Estimates, from a fitted model

Columns: ML-estimated room-temperature thermal conductivity [W m⁻¹ K⁻¹]; ML-estimated volume per atom [Å^3]; ML-estimated formation enthalpy per atom [eV/atom]; ML-estimated characteristic Debye temperature [kelvins]; ML-estimated volume modulus [gigapascals]
BaNd₂Se₄ [No. 62]: 1.18, 29.3, -2.24, 219, 54
MnBiCl₂O [No. 63]: 0.96, 20.7, -1.39, 203, 43.4
Ho₃Ga₅S₁₂ [No. 230]: 2.33, 21.2, -1.45, 318, 70
Zr₁.₀₄Sc₀.₀₈Ir₀.₉₈Sb₀.₉ [No. 216]: 6.0, 20.3, -1.03, 287, 159
RbEr(WO₄)₂: 2.58, 13.47, -2.70, 305, 109
CdNi₅Se: 18.6, 13.29, -0.15, 306, 141
NaInIr₃O₈: 5.8, 11.27, -1.18, 358, 196
Mo₃Se₄Cl: 2.90, 20.6, -0.71, 227, 54
KRb₂EuF₆: 1.69, 20.2, -3.44, 241, 33.8
Ga₂Pd: 54, 16.74, -0.51, 247, 112
Ag3IBr2: 0.253, 28.1, -0.43, 116, 30.5
Mg₀.₉₅Fe₀.₀₅SiN₂Yb₀.₀₂O₀.₀₃: 15.4, 10.82, -1.41, 828, 179
SrGeS₃ [No. 62]: 1.23, 24.5, -1.31, 272, 38.5
Mg2Sn0.1Si0.9: 4.84, 21.8, -0.22, 542, 53
Sm₄Sn(TeO)₄: 1.47, 22.7, -2.43, 229, 59
Cd₀.₇₁Zn₀.₂₉Te: 2.59, 31.7, -0.52, 175, 43.4
Cs₄Ca₄Pd₆HgSe₁₃: 0.63, 27.8, -1.10, 172, 30.7
Co₂TiGa₀.₉₆B₀.₀₄: 27.8, 12.37, -0.55, 463, 185
FeB2S4: 5.7, 15.57, -0.58, 429, 72
Co₈Sn₃Ge [No. 225]: 11.8, 13.11, -0.05, 335, 173
NaLiN₂O₄: 1.86, 12.32, -0.98, 327, 24.0
K₆PdIr₃F₂₂: 1.47, 15.25, -2.26, 230, 28.4
KAg₅Te₃: 0.210, 26.1, -0.33, 137, 36.1
La0.99Nd0.01VO4: 4.58, 13.97, -3.19, 378, 102
Na3Co2BiO6: 2.59, 11.58, -1.53, 384, 99
Sr2HoTaO6: 2.59, 14.06, -3.50, 428, 147
NH6As0.2P0.8O4 [I-42d]: 0.94, 8.89, -1.19, 376, 23.0
Cs₃Bi₂Br₆Cl₃: 0.220, 36.9, -1.45, 128, 13.3
Ta₆Cl₁₁: 4.21, 22.4, -1.30, 188, 29.5
NaAl2TlSe4: 0.77, 26.3, -1.01, 182, 26.2
CuAuSBr₂: 0.69, 24.3, -0.27, 148, 26.0
Ca2Zr2C3F24: 1.61, 14.57, -3.05, 276, 20.0